{"formula": "NbLaBa2O6 (121) surface", "sg": "I4/m", "case": "from the bulk band edges", "xc": "ML-HSE", "ionization potential (IP) [eV]": 6.38}
{"formula": "Ta2SbO7F (110) surface", "sg": "Cmmm", "case": "from the bulk band edges", "xc": "ML-r²SCAN", "ionization potential (IP) [eV]": 8.37}
{"formula": "C5H4O3N2 (110) surface", "sg": "Cmc2_1", "case": "from the bulk band edges", "xc": "ML-HSE", "ionization potential (IP) [eV]": 7.06}
{"formula": "TiBaN2 (010) surface", "sg": "Cmce", "case": "from the bulk band edges", "xc": "ML-r²SCAN", "ionization potential (IP) [eV]": 2.04}